A fitted model's guesses for possibly hypothetical materials

With ML-r2SCAN+rVV10, we obtain for amorphous Ti0.45Al0.41Ba0.14O1.66 (remark: a learned potential made the glass) an energy of formation ΔEf of -3.3 eV per atom.
With ML-r2SCAN+rVV10, we obtain for amorphous Ta0.87H0.13 (density 2.096 g/cm³) (remark: a learned potential made the glass) an energy of formation ΔEf of 0.2 eV per atom.
With ML-r2SCAN+rVV10, we obtain for amorphous silicon magnesium oxynitride (Si0.73Mg0.27O0.274N0.971) (remark: a learned potential made the glass) an energy of formation ΔEf of -1.5 eV per atom.
With ML-r2SCAN+rVV10, we obtain for amorphous Y₃₂.₅Hf₈.₆Ba₄.₁O₂₄.₇N₃₀.₂ (remark: a learned potential made the glass) an energy of formation ΔEf of -2.5 eV per atom.
Calculations on amorphous zirconium aluminum oxynitride (Zr0.71Al0.29O0.778N0.718) with ML-r2SCAN+rVV10 (remark: a learned potential made the glass) yield an energy of formation ΔEf of -2.5 eV per atom.
Calculations on amorphous Ti0.39In0.37Zn0.13Te0.11O1.69 with ML-r2SCAN+rVV10 (remark: a learned potential made the glass) yield an energy of formation ΔEf of -2.4 eV per atom.
With ML-r2SCAN+rVV10, we obtain for amorphous Ta45Fe39Ti16 oxide (remark: a learned potential made the glass) an energy of formation ΔEf of -2.8 eV per atom.
Calculations on Al0.7Ta0.19W0.11 glass with ML-DFT (r2SCAN) (remark: a learned potential made the glass) yield an energy of formation ΔEf of 0.0 eV per atom.
Calculations on amorphous silicon boron oxynitride (Si0.94B0.06O0.845N0.75) with ML-r2SCAN+rVV10 (remark: a learned potential made the glass) yield an energy of formation ΔEf of -1.9 eV per atom.
With ML-r2SCAN+rVV10, we obtain for amorphous Al67Y23B10 oxynitride with 50% N (remark: a learned potential made the glass) an energy of formation ΔEf of -2.3 eV per atom.
Calculations on amorphous BCH (atomic ratio B:C:H = 42:50:8, density 2.418 g/cm³) with ML-r2SCAN+rVV10 (remark: a learned potential made the glass) yield an energy of formation ΔEf of 0.4 eV per atom.
With ML-r2SCAN+rVV10, we obtain for amorphous Al0.75Ti0.2Hf0.05O1.63 (remark: a learned potential made the glass) an energy of formation ΔEf of -3.3 eV per atom.
With ML-r2SCAN+rVV10, we obtain for amorphous Hf0.73Ba0.22Ti0.05O1.78 (remark: a learned potential made the glass) an energy of formation ΔEf of -3.7 eV per atom.
Calculations on amorphous Sn0.56Si0.29W0.11Al0.04O2.09 with ML-r2SCAN+rVV10 (remark: a learned potential made the glass) yield an energy of formation ΔEf of -2.1 eV per atom.
With ML-r2SCAN+rVV10, we obtain for amorphous Si0.61B0.25P0.14O1.94 (remark: a learned potential made the glass) an energy of formation ΔEf of -2.8 eV per atom.
Calculations on amorphous In0.47Sn0.42Hf0.11O1.77 with ML-r2SCAN+rVV10 (remark: a learned potential made the glass) yield an energy of formation ΔEf of -2.0 eV per atom.